{"compound": "ordered RhGa0.5Al0.5", "space_group": "Fm-3m, no. 225", "system": "neutral gallium vacancy (V_Ga), Ga-rich conditions", "method": "ML-DFT (r2SCAN)", "ΔEf [eV]": 1.01}
{"compound": "CoSnGe2Ir2", "space_group": "Amm2, no. 38", "system": "neutral cobalt vacancy (V_Co), Co-rich conditions", "method": "ML-DFT (r2SCAN)", "ΔEf [eV]": 0.49}
{"compound": "Ag3Bi4Te8", "space_group": "C2/m", "system": "neutral Te vacancy, Te-rich", "method": "ML-r²SCAN+rVV10", "ΔEf [eV]": 0.73}
{"compound": "Tl7P8O28", "space_group": "P3m1, no. 156", "system": "neutral oxygen vacancy (V_O), O-rich conditions", "method": "ML-DFT (r2SCAN)", "ΔEf [eV]": 0.45}
{"compound": "Ca3Sc2P4O16", "space_group": "P2_1/c, no. 14", "system": "neutral oxygen vacancy (V_O), O-rich conditions", "method": "ML-hybrid DFT (HSE06)", "ΔEf [eV]": 4.74}
{"compound": "Bi8As16O35", "space_group": "P1", "system": "neutral O vacancy, O-rich", "method": "ML-DFT (r2SCAN)", "ΔEf [eV]": 2.43}
{"compound": "Ta6Si2O11", "space_group": "P-3m1, no. 164", "system": "neutral oxygen vacancy (V_O), O-rich conditions", "method": "ML-r²SCAN+rVV10", "ΔEf [eV]": 5.54}
{"compound": "PtHf4N2", "space_group": "Cmcm, no. 63", "system": "neutral nitrogen vacancy (V_N), N-rich conditions", "method": "ML-DFT (r2SCAN)", "ΔEf [eV]": 4.18}
{"compound": "MgRuSi4", "space_group": "I4/mcm", "system": "neutral Si vacancy, Si-rich", "method": "ML-DFT (r2SCAN)", "ΔEf [eV]": 1.07}
{"compound": "Nb3AlP", "space_group": "Cmcm", "system": "neutral P vacancy, P-rich", "method": "ML-DFT (r2SCAN)", "ΔEf [eV]": 3.77}
{"compound": "Sc7Ca2Cu2", "space_group": "C2/m, no. 12", "system": "neutral scandium vacancy (V_Sc), Sc-rich conditions", "method": "ML-DFT (r2SCAN)", "ΔEf [eV]": 1.33}
{"compound": "Sn3Mg2O8", "space_group": "P4_332, no. 212", "system": "neutral oxygen vacancy (V_O), O-rich conditions", "method": "ML-DFT (r2SCAN)", "ΔEf [eV]": 4.32}
{"compound": "Zn6Y2Sr", "space_group": "P6/mmm, no. 191", "system": "neutral strontium vacancy (V_Sr), Sr-rich conditions", "method": "ML-DFT (r2SCAN)", "ΔEf [eV]": 2.59}
{"compound": "SnCdCu2Te2S2", "space_group": "Fmm2, no. 42", "system": "neutral sulfur vacancy (V_S), S-rich conditions", "method": "ML-r²SCAN+rVV10", "ΔEf [eV]": 1.89}
{"compound": "Ag3Be2In3Se8", "space_group": "P-4", "system": "neutral Se vacancy, Se-rich", "method": "ML-r²SCAN+rVV10", "ΔEf [eV]": 1.97}
{"compound": "LuGdCaO4", "space_group": "Pnma, no. 62", "system": "neutral oxygen vacancy (V_O), O-rich conditions", "method": "ML-DFT (r2SCAN)", "ΔEf [eV]": 6.91}
{"compound": "Sn2RhNiAu2Zn2", "space_group": "P-4m2, no. 115", "system": "neutral gold vacancy (V_Au), Au-rich conditions", "method": "ML-DFT (r2SCAN)", "ΔEf [eV]": -0.06}
{"compound": "Ta3AlC2", "space_group": "P63/mmc", "system": "neutral C vacancy, C-rich", "method": "ML-DFT (r2SCAN)", "ΔEf [eV]": 1.77}
{"compound": "Cs3In2As3", "space_group": "Cmme", "system": "neutral In vacancy, In-rich", "method": "ML-DFT (r2SCAN)", "ΔEf [eV]": 2.61}
{"compound": "Co2Fe4TeSe5", "space_group": "Pmm2", "system": "neutral Te vacancy, Te-rich", "method": "ML-DFT (r2SCAN)", "ΔEf [eV]": 2.51}
{"compound": "Pt3Ta2S8", "space_group": "Pbam, no. 55", "system": "neutral sulfur vacancy (V_S), S-rich conditions", "method": "ML-DFT (r2SCAN)", "ΔEf [eV]": 2.40}
{"compound": "Se9H17NO6", "space_group": "P2_1, no. 4", "system": "neutral hydrogen vacancy (V_H), H-rich conditions", "method": "ML-r²SCAN+rVV10", "ΔEf [eV]": 1.15}
{"compound": "PtSeS", "space_group": "R-3m", "system": "neutral S vacancy, S-rich", "method": "ML-r²SCAN+rVV10", "ΔEf [eV]": 2.25}
{"compound": "Sn6Fe6Sc", "space_group": "P-3m1, no. 164", "system": "neutral tin vacancy (V_Sn), Sn-rich conditions", "method": "ML-DFT (r2SCAN)", "ΔEf [eV]": 1.18}